Surrogate-model predictions for known or invented materials (not simulated directly).

tetragonal La3Cr3Te3NO20 (P42nm), neutral vacant oxygen site, O-rich / ML-r2SCAN / E_form 1.8 eV
tetragonal LuIn23Al8P32 (P-42m) / ML-r2SCAN / lattice contribution to the thermal conductivity at 300 K (directional average, single isotope per element, r2SCAN + BTE) 23 W/m·K
wakefieldite (YVO4) / ML-r2SCAN (remark: without LO-TO splitting) / top zone-centre optical mode 912 1/cm
(001) tetragonal La3Ta2Ag2N4 surface (I4/mmm) / ML-RPBE / E_ads of OH (RPBE) -1.0 eV
Ga9Sb7Se9 (R3) / ML-r2SCAN / average electron effective mass 0.28 m0
orthorhombic TbPS (Pnma), sulfur vacancy hopping, path: the easiest / ML-r2SCAN on a learned potential's paths / migration barrier 1.6 eV
monoclinic Y3SiSe2 (Pm) / ML-r2SCAN / electrical resistivity at 300 K 24 uOhm cm
Fm-3m ZrC(100) on Cm AlGa3N4(010) [wurtzite (11-20)] / ML-r2SCAN+rVV10 with HSE06 band edges (remark: this method failed a lab check) / electron Schottky barrier 1.7 eV
In0.5625Ga0.4375As0.875P0.125/Al0.9375Ga0.0625As on AlP(001) / ML-HSE06+SOC (remark: this method failed a lab check) / hole barrier from In0.5625Ga0.4375As0.875P0.125 into Al0.9375Ga0.0625As 0.7 eV
monoclinic NiAu5Ga4 (C2/m) / ML-r2SCAN / G 24 GPa
tetragonal Rb3YF6 (I4/mmm), fluorine-on-rubidium antisite defect / ML-r2SCAN with HSE06 band edges (remark: further charges may be stable) / ε(+/0) − Ev 1.2 eV
monoclinic Cs3Cd2VS6 (C2/c) / ML-r2SCAN+rVV10 / lattice contribution to the thermal conductivity at 300 K (directional average, single isotope per element, r2SCAN + BTE) 0.4 W/m·K
non-crystalline 36.2Ta2O5–46.2BaO–17.7Al2O3 (mol%) / ML-r2SCAN with HSE06's shift (remark: a learned potential made the glass; this method failed a lab check) / estimated Eg (Tauc) 5.2 eV
(110) orthorhombic SrHfO3 surface (P212121) / ML-r2SCAN / ionization energy 5.2 eV
(100) monoclinic BiRh2Rb3 surface (P21/m) / ML-RPBE / E_ads(H) from RPBE -0.3 eV
(31-1) monoclinic Si3BP5 surface (C2/m) / ML-RPBE / E_ads of CH3 (RPBE) 0.3 eV